- a-Zn0.82W0.12Ge0.06O1.3: ML-r2SCAN+rVV10 (remark: a learned potential made the glass) mean bond length 1.96 Å
- amorphous Ge21Ga29Te50: ML-r2SCAN+rVV10 (remark: a learned potential made the glass) mean bond length 2.65 Å
- amorphous Si71Y19Al10 oxide: ML-r2SCAN+rVV10 (remark: a learned potential made the glass) mean bond length 1.82 Å
- a-ZrLuOxNy (Zr:Lu = 71:29, O:N = 82:18): ML-r2SCAN+rVV10 (remark: a learned potential made the glass) mean bond length 2.17 Å